Surrogate-model predictions

Task: estimate the ML-estimated r2SCAN+rVV10 result for monoclinic hafnium tritelluride (001)/rhombohedral KSmS₂ (101̄4) (remark: this method failed a lab check: work of separation).
Answer: work of separation 0.4 J/m2

Q: What does ML-estimated r2SCAN+rVV10 give for P63/mmc BaNiO3(10-10) on P42/mnm ZnF2(101)?
A: The work of separation is 0.7 J/m2.

Task: estimate the ML-estimated r2SCAN+rVV10 result for cubic scandium trialuminide (110)/hexagonal niobium disilicide (101̄0).
Answer: work of separation 2.7 J/m2

Task: estimate the ML-estimated r2SCAN+rVV10 result for I4/mcm CuAl2(110) on Fm-3m Rh(111).
Answer: work of separation 4.8 J/m2